ML estimates (not simulated directly)

Q: What does ML-r²SCAN+rVV10 with HSE06 band edges give for Sb on Te's site in CaAlTe4 [P-1] (in the growth that favours it most) (remark: further charges may be stable)?
A: The ΔH_f (E_F = E_VBM + E_g/2) is 1.06 eV.

Task: estimate the ML-r²SCAN with HSE06 band edges result for the oxygen vacancy (VO) in Li1 O4 Tl1 Zn2 [I-42m] (in the growth that favours it most) (remark: further charges may be stable).
Answer: ΔH_f (E_F = E_VBM + E_g/2) 0.62 eV

Task: estimate the ML model of the study of a defect (r²SCAN, against HSE06's band edges) result for an antimony-for-tin substitution (SbSn) in ordered Ge0.5Sn0.5S2 [I-4] (remark: further charges may be stable).
Answer: ΔH_f of the defect at E_F = E_VBM + E_g/2 in its most favorable growth limit 0.81 eV

Q: What does ML-r²SCAN+rVV10 with HSE06 band edges give for a fluorine-for-tellurium substitution (F_Te) in Cu3 Te4 V1 [P-43m] (in the growth that favours it most) (remark: further charges may be stable)?
A: The ΔH_f (E_F = E_VBM + E_g/2) is 2.19 eV.

Q: What does an ML model of the study of a defect (r²SCAN, against HSE06's band edges) give for a palladium interstitial (Pd_i) in sinoite (Si2ON2) (remark: further charges may be stable)?
A: The ΔH_f of the defect at E_F = E_VBM + E_g/2 in its most favorable growth limit is 3.78 eV.

Q: What does an ML model of the study of a defect (r²SCAN, against HSE06's band edges) give for a magnesium-for-aluminum substitution (MgAl) in ordered AlSb0.125As0.875 [F-43m] (remark: further charges may be stable)?
A: The ΔH_f of the defect at E_F = E_VBM + E_g/2 in its most favorable growth limit is 0.77 eV.

Q: What does ML-r²SCAN with HSE06 band edges give for an aluminum-for-gallium substitution (AlGa) in ordered Sc0.125Ga0.875N [Cm] (in the growth that favours it most) (remark: further charges may be stable)?
A: The ΔH_f (E_F = E_VBM + E_g/2) is -0.14 eV.

Task: estimate the ML model of the study of a defect (r²SCAN, against HSE06's band edges) result for a hydrogen interstitial (H_i) in beta-BiNbO4 (remark: further charges may be stable).
Answer: ΔH_f of the defect at E_F = E_VBM + E_g/2 in its most favorable growth limit 0.23 eV

Q: What does ML-r²SCAN with HSE06 band edges give for a tantalum-for-yttrium substitution (TaY) in Br1 O4 Y3 [Cmcm] (in the growth that favours it most) (remark: further charges may be stable)?
A: The ΔH_f (E_F = E_VBM + E_g/2) is -0.69 eV.

Task: estimate the ML model of the study of a defect (r²SCAN, against HSE06's band edges) result for a hydrogen interstitial (H_i) in Ga2 O3 [R-3c] (remark: further charges may be stable).
Answer: ΔH_f of the defect at E_F = E_VBM + E_g/2 in its most favorable growth limit 0.54 eV

Task: estimate the ML-r²SCAN+rVV10 with HSE06 band edges result for S on P's site in Ge3AsP2 [C2/m] (in the growth that favours it most) (remark: further charges may be stable).
Answer: ΔH_f (E_F = E_VBM + E_g/2) 0.98 eV

Task: estimate the ML-r²SCAN with HSE06 band edges result for a hydrogen interstitial (H_i) in Cr2 Li2 O7 [C2/m] (in the growth that favours it most) (remark: further charges may be stable).
Answer: ΔH_f (E_F = E_VBM + E_g/2) -0.07 eV

Task: estimate the ML model of the study of a defect (r²SCAN, against HSE06's band edges, with one trapped carrier's self-interaction removed) result for a lithium-for-zinc substitution (LiZn) in ordered Hg0.5Zn0.5S [Pna2_1] (remark: further charges may be stable).
Answer: ΔH_f of the defect at E_F = E_VBM + E_g/2 in its most favorable growth limit 0.21 eV

Task: estimate the ML-r²SCAN+rVV10 with HSE06 band edges result for a sulfur-for-tellurium substitution (STe) in ordered ZnTe0.5Se0.5 [P-4m2] (in the growth that favours it most) (remark: further charges may be stable).
Answer: ΔH_f (E_F = E_VBM + E_g/2) 0.09 eV

Q: What does ML-r²SCAN+rVV10 with HSE06 band edges give for an antimony interstitial (Sb_i) in Al3 Ba3 Sb5 [R-3c] (in the growth that favours it most) (remark: further charges may be stable)?
A: The ΔH_f (E_F = E_VBM + E_g/2) is 1.12 eV.

Task: estimate the ML model of the study of a defect (r²SCAN+rVV10, against HSE06's band edges) result for a hydrogen interstitial (H_i) in As3 Ca2 S1 Te1 Tm3 [Cm] (remark: further charges may be stable).
Answer: ΔH_f of the defect at E_F = E_VBM + E_g/2 in its most favorable growth limit 1.34 eV